{"formula": "Ta₃Rh₃Pd₂", "sg": "#47", "xc": "ML-r²SCAN", "plasma frequency [eV]": 4.30}